Ni6Fe7Mn6Ca2 (space group I4/mmm); ML-r²SCAN; C44: 56.4 GPa
RaMn2Ga2O6 (space group I-42m); ML-r²SCAN and HSE06; C44: 35.1 GPa
ZnFeW6N2 (space group P4/mmm); ML-r²SCAN; C44: 127.6 GPa
PdSiSe3 (space group C2/m); ML-r²SCAN+rVV10; C44: 15.4 GPa
Sr2CaAs2 (space group Cmc21); ML-r²SCAN+rVV10 and r²SCAN; C44: 20.5 GPa
Rh9Ti4Ta3Zr2 (space group Cmmm); ML-r²SCAN; C44: 68.5 GPa
Pd3YO4 (space group Pm-3n); ML-r²SCAN; C44: 33.9 GPa
ScC3Bi4 (space group P4/mmm); ML-r²SCAN; C44: 0.8 GPa